Approximate values: calculated results with some random noise added.

Approximate DFT-HSE06 donor ionization energy (+/0) for a Zn–Cr defect pair (Zn_Si–Crᵢ) in diamond cubic Si (Fd-3m, no. 227): about 1.0 eV.
In the case of a Mg–Sc defect pair (Mg_Si–Sc_Si) in 4H-SiC, the (0/−) thermodynamic transition level below the conduction band edge from approximate DFT-HSE06 is about 2.0 eV.
Using approximate DFT-HSE06, we find that the donor ionization energy (+/0) for an O–O defect pair (Oᵢ–Oᵢ) in C-type Y₂O₃ is about 5.09 eV.
For Al on Si's site next to Al on Si's site in alpha-quartz SiO2 (P3221), we find the approximate DFT-HSE06 (−/2−) thermodynamic transition level below the conduction band edge to be about 4.16 eV.
Here the (4+/0) thermodynamic transition level below the conduction band edge for a S–vacancy defect pair (S_O–v_Hf) in monoclinic HfO₂ (P2₁/c, no. 14) (remark: the host may rearrange around S_O–v_Hf(+4); S_O–v_Hf(0) can rearrange into a lower defect; S_O–v_Hf can rearrange into a lower defect) is given by approximate DFT-HSE06 as about 2.8 eV.
The value we adopt for the approximate DFT-HSE06 (0/−) thermodynamic transition level below the conduction band edge of a Ca–In defect pair (Ca_Ga–In_Ga) in wurtzite GaN (P6₃mc, no. 186) is 2.90 eV.
In the case of a C–Si defect pair (C_Al–Si_Al) in alpha-Al₂O₃ (remark: C_Al–Si_Al(-3) has rearranged away from the named sites; the host may rearrange around C_Al–Si_Al(-3); C_Al–Si_Al(-4) can rearrange into a lower defect; C_Al–Si_Al(-4) has rearranged away from the named sites; the host may rearrange around C_Al–Si_Al(-4); C_Al–Si_Al(-4) may not be converged), the (3−/4−) thermodynamic transition level below the conduction band edge from approximate DFT-HSE06 is 1.18 eV.
In the case of a Si–vacancy defect pair (Si_In–v_In) in c-In₂O₃ (remark: the host may rearrange around Si_In–v_In(+3); the host may rearrange around Si_In–v_In(+2)), the (3+/2+) thermodynamic transition level below the conduction band edge from approximate DFT-HSE06 is 2.2 eV.
The (−/2−) thermodynamic transition level below the conduction band edge obtained with approximate DFT-HSE06 for Mg on Si's site next to interstitial C in 4H-SiC (P63mc) (remark: Mg_Si–C_i can rearrange into a lower defect) is about 0.48 eV.
[approximate DFT-HSE06] The (0/−) thermodynamic transition level below the conduction band edge for an Ag–Na defect pair (Ag_Zn–Na_Zn) in B4 ZnO is about 2.2 eV.
Approximate DFT-HSE06 | a W–vacancy defect pair (W_Hf–v_O) in m-HfO₂ | (−/2−) thermodynamic transition level below the conduction band edge | about 0.44 eV
Checked the approximate DFT-HSE06 (3+/2+) thermodynamic transition level below the conduction band edge for a Si–vacancy defect pair (Si_La–v_O) in A-type La₂O₃ and got about 0.76 eV.
